Estimates, from a fitted model

Columns: ML-estimated atomic volume Ω [Å^3]; ML-estimated formation enthalpy [eV/atom]; ML-estimated highest Raman-active frequency [cm⁻¹]; ML-estimated Debye temperature [K]; ML-estimated thermal conductivity k [W/(m K)]
H8RuC2NOF5 = 9.39, -1.1, 3028, 276, 1.35
Tl$_3$Fe$_2$O$_4$ = 17.52, -1.1, 612, 195, 2.46
AgH$_4$C$_6$BO$_2$ (P2$_1$/c, monoclinic) = 10.95, -0.29, 3382, 267, 1.93
ZnKH$_3$N$_2$ = 12.64, -0.35, 2803, 343, 2.72
CaVF$_7$ = 14.30, -3.2, 769, 311, 1.86
RhPrTe = 23.5, -1.2, 179, 221, 4.50
Rb$_2$IBr$_5$ = 36.2, -1.1, 206, 115, 0.425
Al$_8$Mn$_4$Ho = 15.28, -0.33, 396, 494, 12.7
Bi$_{12}$Te$_6$I$_{17}$ = 39.3, -0.34, 144, 116, 0.54
Pr$_7$Sb$_{11}$Br$_4$ (Pnma, orthorhombic) = 29.2, -1.3, 177, 225, 7.7
PbAgGd = 24.9, -0.47, 156, 212, 1.76
Cu$_9$Mg$_9$S$_{16}$ = 18.98, -1.0, 387, 320, 2.62
As6Pb6S17 = 23.8, -0.32, 390, 189, 0.76
Rb$_2$SiGe$_3$O$_9$ = 14.01, -2.3, 1024, 454, 2.11
GaZnF$_5$ = 11.83, -2.8, 642, 407, 3.92
SiCo$_8$ = 11.09, -0.14, 329, 468, 29.6